Machine-learning estimates, not calculations

estimated r2SCAN+rVV10 predicts that orthorhombic YSi(001)/hexagonal YSF(0001) (remark: this method failed a lab check: work of separation) has a work of separation of 1.11 J/m².